ML estimates for possibly hypothetical materials:

ML-DFT-r2SCAN run on Au (gold) in I4₁/amd, #141, Ru as a dilute alloying solute finished: impurity solution energy relative to its pure element = 1.36 eV